Note: every value here is a machine-learned estimate of the named method's result; none was calculated or measured. Some random noise has been added.

ML-estimated HSE06 predicts the interstitial trapping energy (energy before capture minus energy after, neutral charge states throughout) for an interstitial manganese atom held at a cluster of one S substituted next to a vacancy in Ge to be 3.6 eV.
For the stepwise interstitial binding energy of diamond-cubic Ge (Fd-3m) containing an extra lithium atom between lattice sites attached to the BiV cluster (remark: all defects neutral), ML-estimated HSE06 yields about 1.66 eV.
The ML-estimated HSE06 result for the interstitial binding energy (relative to the existing neutral cluster and a distant neutral interstitial, positive if bound) of one molybdenum atom in an interstitial position bound to the dopant-decorated vacancy B4V in germanium is 4.60 eV.
ML-estimated HSE06 | a vacancy whose nearest neighbours include four Te in α-germanium after capturing vanadium at an interstitial site | sequential binding energy (energy with which the preformed neutral cluster holds one further neutral interstitial) | 0.98 eV
For a Ti(Ge)-Ru(Ge) pair in diamond-cubic germanium, the binding energy of the complex for neutral pair from neutral constituents (> 0 is attractive) at the ML-estimated HSE06 level of theory is 1.1 eV.
When a single In3SbV defect in diamond cubic elemental silicon (Fd-3m, no. 227) is treated with ML-estimated HSE06, the total association energy (energy released when the vacancy and all dopants come together, all species neutral) is about 6.13 eV.
Checked the ML-estimated HSE06 binding energy of the complex for neutral pair from neutral constituents (energy cost of separating the pair) for the Au_{Si}–Na_{Ge} complex in zinc-blende Si₀.₅Ge₀.₅ (an ordered alloy) and got about 2.1 eV.
ML-estimated HSE06 | Li replacing Ge neighboring Ba replacing Ge in zinc-blende Si<sub>0.5</sub>Ge<sub>0.5</sub> (ordered alloy structure) | complex binding energy (positive if bound) for neutral defects | 2.0 eV
The ML-estimated HSE06 data give the neutral-interstitial binding energy for one sulfur atom in an interstitial position held at a complex of one vacancy and two Sb on adjoining lattice sites in Si as 3.6 eV.
According to ML-estimated HSE06, the cluster binding energy (isolated neutral vacancy and dopants minus the neutral cluster) for the vacancy-dopant cluster Se3AlV in diamond-cubic Ge (Fd-3m) equals 6.4 eV.
For a vacancy of Si next to Ba on Si's site in diamond cubic Si (Fd-3m), ML-estimated HSE06 gives the binding energy (positive if they attract) (between neutral defects) as about 3.4 eV.
As for a S–Ca defect pair (Sᵢ–Ca_{Ge}) in germanium, the binding energy of the complex for neutral defects (isolated defects minus complex) with ML-estimated HSE06 comes out at 1.65 eV.
The entry for the dopant-decorated vacancy Zn3GaV in diamond cubic Si (Fd-3m) records the ML-estimated HSE06 total association energy (energy released when the vacancy and all dopants come together, all species neutral) as 6.5 eV.
For Br on Ge's site next to Ru on Si's site in zinc-blende SiGe (F-43m, an ordered alloy), ML-estimated HSE06 gives the pair binding energy for neutral pair from neutral constituents (positive means attraction) as 2.09 eV.
Estimated binding energy (positive if they attract) (between neutral defects) for interstitial Mn next to interstitial Ta in zinc-blende SiGe (F-43m, an ordered alloy) (ML-estimated HSE06): 0.88 eV.
ML-estimated HSE06 E_b for neutral pair from neutral constituents (energy cost of separating the pair) for the complex formed by an O-on-Si substitution and a Sc-on-Si substitution in zinc-blende SiGe (F4̄3m, modeled as an ordered alloy): 1.48 eV.
Our ML-estimated HSE06 estimate of the interstitial trapping energy for an interstitial molybdenum atom held at a monovacancy with one In substituted in its first shell in Ge (remark: all defects neutral) is 2.7 eV.
